These calculated values have been blurred a little, so none is exact.

For the segregation energy normalized by the number of defects of a Σ5(210) GB in Mo with S substituted at the compressed site, approximate r2SCAN (VASP, on a learned potential's structure, cutoff ev: 450, grain ang: 10.5, mesh ang: 32, relaxed ang: 7.5, semicore: True) yields -2.7 eV.
For a largely disordered Y3Mo gate electrode on amorphous ZrO2, with 4.5 interfacial O atoms per nm² (remark: a learned potential made the glass), the work per unit area to separate the interface without relaxation at the approximate r²SCAN level of theory is 4.41 J m⁻².
Within approximate HSE, the solute energy within In0.25Ga0.75As referenced to that within GaAs for substitutional Ge on the Ga or In site at the In0.25Ga0.75As/GaAs(001) heterointerface (impurity sheet density 1.56×10¹⁴ cm⁻²) comes to 0.02 eV.
According to approximate r²SCAN, the upper bound to the energy barrier for migration in three dimensions for tin interstitial migration in AlN (4+ charge state) (remark: r2SCAN's barrier changed by -0.40 eV from the smaller supercell to the larger, so it may not be converged in the cell's size; In r2SCAN a form with the displaced host atom further from the guest, or the host further rearranged, lies up to 0.5 eV below the lowest compact form) equals 2.90 eV.
The approximate HSE result for the binding energy of the complex (> 0 is attractive) for neutral defects of a hydrogen interstitial complexed with nitrogen on a lattice site in Ge is about 2.59 eV.
For reference, the approximate HSE binding energy of the complex (> 0 is attractive) for p-type limit, EF = Ev for a gallium vacancy complexed with aluminum incorporated on the zinc sublattice in ZnGaInO4 (P2/m, #10, ordered alloy) (remark: the host may rearrange around Al_Zn–v_Ga(+1); Al_Zn–v_Ga can rearrange into a lower defect; the host may rearrange around v_Ga(0); v_Ga can rearrange into a lower defect) is about 1.0 eV.
In this work, the segregation energy normalized by the number of defects for the Σ5(310) symmetric tilt grain boundary in Cu with O on the large-volume substitutional site at the approximate r²SCAN level is about -0.78 eV.
Turning to Se_Si on the film side of the a-Ti0.50(Si,Ge)0.50/Si0.5Ge0.5 contact (wide sample 2, site 19, neighbors: 7 Ti + 1 Ge + 1 Si), the approximate HSE06 with spin–orbit coupling electron injection barrier shift amounts to about 0.10 eV.
Applied to the nitrogen–vacancy pair moving on the oxygen sublattice in θ-Al2O3 (1+ charge state), approximate HSE gives the maximum saddle-point energy of jumps in which the solute moves as 2.35 eV.
The entry for Se substituting for Ge or Si at the Si0.75Ge0.25/Si(001) heterointerface (impurity sheet density 1.69×10¹⁴ cm⁻²) (remark: the alloy is an ordered stand-in) records the approximate r²SCAN ΔE vs. main interface site (Si site, Si0.75Ge0.25 atomic layer 1) as 0.1 eV.
What does approximate r²SCAN give for the segregation energy from bulk In0.5Ga0.5P of Cd substituting for Al, Ga or In at the In0.5Al0.5P/In0.5Ga0.5P(001) interface (impurity sheet density 0.78×10¹⁴ cm⁻²)? about -0.03 eV.
If approximate r²SCAN is used for the Rh host with B solute at T = 700 K, the resulting GB segregation free energy is about -1.21 eV.
Estimated binding energy of the complex (> 0 is attractive) for neutral defects for zinc incorporated on the aluminum sublattice complexed with hafnium incorporated on the aluminum sublattice in AlN (approximate HSE): 4.5 eV.
For argon interstitial migration in garnet Al5Y3O12 (neutral charge state) (remark: In r2SCAN a form with the displaced host atom further from the guest, or the host further rearranged, lies up to 0.5 eV below the lowest compact form), we find the approximate HSE migration energy (Em) for three-dimensional transport to be 0.6 eV.
The value we adopt for the approximate r²SCAN energy at the As site in bulk In0.5Al0.5As relative to the main interface site of S in place of As or P at the interface of In0.5Al0.5As on InP(001) (1.43×10¹⁴ per cm²) is 0.10 eV.
In this work, the binding energy of the complex (> 0 is attractive) for neutral defects for fluorine incorporated on the oxygen sublattice complexed with copper incorporated on the zinc sublattice in ZnO at the approximate HSE level is about 0.34 eV.
For reference, the approximate PBE0 binding energy of the complex (> 0 is attractive) for Hf_In^+ + V_Ga^0 ⇌ (Hf_In-V_Ga)^+ for a gallium vacancy complexed with hafnium incorporated on the indium sublattice in ZnGaInO4 (P2/m, #10, ordered alloy) (remark: the host may rearrange around Hf_In–v_Ga(+1); Hf_In–v_Ga can rearrange into a lower defect; the host may rearrange around v_Ga(0); v_Ga can rearrange into a lower defect) is 0.0 eV.
According to approximate r²SCAN, the maximum saddle-point energy of jumps in which the solute moves for Be migration by the vacancy mechanism in CaF2 (Fm-3m, fluorite-type, on Ca's site, paired with a vacancy of Ca, charge -2) equals 0.71 eV.
